Approximate values: calculated results with some random noise added.

In this work, the work of separation W_sep for I4/mmm Sr4As2O(001) on R-3c Ga2O3(10-11) at the approximate r2SCAN+rVV10 level is 1.65 J m⁻².
Note on a Mg_Ti-N_O pair in anatase (titanium dioxide): E_bind for neutral pair from neutral constituents (positive if bound) with approximate HSE06 is 2.70 eV.
The value we adopt for the approximate PBE0 (3+/+) charge transition level above the VBM of a Li_Zn-S_O pair in zinc oxide (remark: Li_Zn–S_O(+3) has rearranged away from the named sites; Li_Zn–S_O(+3) may not be converged) is 0.8 eV.
For the interface of CdTe with CdxMg1−xTe (x = 0.3125), pseudomorphic on CdTe(001), we find the approximate HSE06 + spin-orbit coupling conduction band offset ΔE_c (positive if lower in CdTe) to be about 0.8 eV.
For P4/mmm K2PdCl4(100) on R-3m Bi2Se3(0001), the conduction band offset ΔE_c (positive if lower in Bi2Se3) at the approximate r2SCAN+rVV10 with HSE06 band edges level of theory is 2.56 eV.
Applied to Li on Mg's site next to a vacancy of O in MgO (Fm-3m), approximate HSE06 gives the (+/0) charge transition level below the CBM as 2.8 eV.
We consider tin in gold at 500 K, for which the approximate r²SCAN Gibbs energy of GB segregation is about -0.27 eV.
If approximate PBE0 is used for F on O's site next to N on O's site in ZrSiO4 (I41/amd), the resulting E_bind for (F_O–N_O)^× formed from F_O^• + N_O′ (positive if bound) is about 0.5 eV.
For Sb for Si in plane 1 (site 2, with 2 Ti, 2 Ge and 2 Si as neighbours) at a contact of amorphous Ti0.33(Si,Ge)0.67 on Si0.5Ge0.5, sample 4, the approximate HSE06 + spin-orbit coupling electron Schottky barrier shift Δφ_Bn is -0.10 eV.
In the case of a C_O-Ta_Hf pair in HZO (Pc, an ordered alloy), the (−/3−) charge transition level below the CBM from approximate HSE06 is about 0.2 eV.
For the GB segregation energy E_seg per defect for the N-doped Ru (10-11) grain boundary (dopant at interstitial position 3, cell enlarged 2-fold), the approximate r2SCAN (VASP, on a learned potential's structure, cutoff ev: 450, mesh ang: 32, semicore: True) value is -0.49 eV.
For a V_O-V_O pair in monoclinic hafnium oxide, approximate PBE0 gives the (0/−) charge transition level above the VBM as 4.8 eV.
Checked the approximate HSE06 metastable (2−/3−) charge transition level below the CBM for the V_Ti defect in antiferrodistortive strontium titanate (remark: sensitive to the host's soft mode; the perfect host can distort, which the reference lacks; v_Ti can rearrange into a lower defect) and got about 1.82 eV.
The approximate HSE06 functional places the (+/0) charge transition level above the VBM for a Cu_Ga-Si_Ga pair in gallium arsenide (remark: at or just beyond a band edge in HSE06) at 0.2 eV.
Applied to PtTeS on HfS2, approximate r2SCAN+rVV10 with HSE06 band edges gives the conduction band offset ΔE_c (positive if lower in HfS2) as about -0.38 eV.
What does approximate r2SCAN+rVV10 with HSE06 band edges give for the conduction band offset ΔE_c (positive if lower in C) of the Mg4Ta2O9(0001)/cubic C(111) interface? 1.75 eV.
